1. BeSnAsP (No. 24), Vac_As defect: ML-hybrid DFT (HSE06) (remark: further charges may be stable) ε(+/0) − E_v 0.5 eV
2. rhenium triiodide (No. 11), Se_I defect: ML-hybrid DFT (HSE06) (remark: further charges may be stable) ε(+/0) − E_v 0.1 eV
3. monoclinic double perovskite Sr2CaMoO6, La_Ca defect: ML-r²SCAN with HSE06 band edges (remark: further charges may be stable) ε(+/0) − E_v 3.3 eV
4. ordered Mg0.5Zn0.5S (No. 115), S_i defect: ML-r²SCAN with HSE06 band edges (remark: further charges may be stable) ε(+/0) − E_v 0.5 eV
5. NaPbB5O9 (No. 14), Cl_O defect: ML-hybrid DFT (HSE06) (remark: further charges may be stable) ε(+/0) − E_v 4.4 eV
6. FrF2 (No. 139), F_i defect: ML-r²SCAN with HSE06 band edges (remark: further charges may be stable) ε(+/0) − E_v 1.1 eV
7. Sc9Ga2Cu9Bi12As2 (No. 220), Cu_Bi defect: ML-r²SCAN with HSE06 band edges (remark: further charges may be stable) ε(+/0) − E_v 0.1 eV
8. Al2Te5 (No. 12), O_Te defect: ML-r²SCAN+rVV10 with HSE06 band edges (remark: further charges may be stable) ε(+/0) − E_v 0.1 eV
9. Ba2Y(CO3)2F3 (No. 60), S_F defect: ML-r²SCAN with HSE06 band edges (remark: further charges may be stable) ε(+/0) − E_v 2.4 eV
10. tin dioxide (No. 136), In_O defect: ML-r²SCAN with HSE06 band edges (remark: further charges may be stable) ε(+/0) − E_v 2.6 eV
11. Ca2Mg2GeSi (No. 99), Vac_Ge defect: ML-hybrid DFT (HSE06) (remark: further charges may be stable) ε(+/0) − E_v 0.4 eV
12. BeSnP2 (No. 122), P_Be defect: ML-hybrid DFT (HSE06) (remark: further charges may be stable) ε(+/0) − E_v 1.4 eV
13. MgGa2GeP4 (No. 121), Mo_Mg defect: ML-r²SCAN with HSE06 band edges (remark: further charges may be stable) ε(+/0) − E_v 1.0 eV
14. Sr2VN3 (C2/c), Mo on V's site: ML-DD-RSH-CAM (remark: further charges may be stable) ε(+/0) − E_v 2.4 eV
15. AgBSe2 (No. 5), Se_i defect: ML-r²SCAN+rVV10 with HSE06 band edges (remark: further charges may be stable) ε(+/0) − E_v 0.2 eV
16. Y3CuSiO7 (P63), Zr on Y's site: ML-DD-RSH-CAM (remark: further charges may be stable) ε(+/0) − E_v 4.2 eV